These calculated values have been blurred a little, so none is exact

At the approximate hybrid DFT (HSE06) level, the Pt(Si)-Na(i) associate in c-elemental silicon shows a binding energy of the complex for Pt(Si)^{-} + Na(i)^{+} + e⁻ → (Pt(Si)–Na(i))^{-} (positive means attraction) of 1.03 eV.

At the approximate hybrid DFT (HSE06) level, Ca on Ga's site next to Sn on Ga's site in wurtzite GaN (P63mc) shows a binding energy of the complex for Ca(Ga)^{0} + Sn(Ga)^{+} → (Ca(Ga)–Sn(Ga))^{+} (positive means attraction) of 0.3 eV.

At the approximate hybrid DFT (HSE06) level, the N(C)-V(Si) associate in β-carborundum (remark: v_Si can rearrange into a lower defect) shows a binding energy of the complex for E_F at the CBM (positive means attraction) of 2.05 eV.

At the approximate hybrid DFT (HSE06) level, the Al(Ga)-Ca(Ga) associate in β-gallia (No. 12) shows a binding energy of the complex for Al(Ga)^{0} + Ca(Ga)^{+} → (Al(Ga)–Ca(Ga))^{+} (positive means attraction) of -0.09 eV.